# Neural-network predictions for real and hypothetical materials (not calculations)

1. Sr2Ca3H10 (Pbcm): ML-DD-r2SCANH with spin-orbit coupling predicted electronic band gap 4.82 eV
2. MgCoGe2O6 (P2_1/c): ML-HSE06 predicted electronic band gap 3.52 eV
3. Y8Tl7FeO24 (P-1): ML-HSE06 predicted electronic band gap 2.29 eV
4. CeGdCu2O2S2 (P4mm): ML-HSE06 predicted electronic band gap 2.37 eV
5. Cs2CuBr3 (C2/c): ML-HSE06 predicted electronic band gap 3.88 eV
6. Na2CaF4 (R-3): ML-HSE06 predicted electronic band gap 8.50 eV
7. K2TlBr3 (Immm): ML-HSE06 predicted electronic band gap 4.31 eV
8. AgSc5Te8 (C2): ML-HSE06 predicted electronic band gap 0.77 eV
9. Mg2Ca3Ge2Si3N10 (Pmc2_1): ML-HSE06 predicted electronic band gap 3.77 eV
10. Mg4Se3S (P3m1): ML-DD-RSH-CAM with spin-orbit coupling predicted electronic band gap 4.53 eV
11. ScVO2(SeO3)2 (P2_1/c): ML-HSE06 predicted electronic band gap 3.91 eV
12. AlB3O6 (aluminium metaborate) (Ibam): ML-HSE06 predicted electronic band gap 7.19 eV
13. Bi2LaAuO6 (Cm): ML-HSE06 predicted electronic band gap 2.15 eV
14. CoTaTe2 (P2_1/c): ML-HSE06 predicted electronic band gap 0.00 eV
15. K2NaUS4 (P2/m): ML-HSE06 predicted electronic band gap 2.39 eV
16. U9Al2Te12Pd2Pt11 (P-43m): ML-HSE06 predicted electronic band gap 0.11 eV